crystal; space group; method; magnitude of the conduction-band spin splitting [meV]
Al4In8Ga4Te21Se3; P2_12_12_1; ML-r²SCAN + SOC; 2.9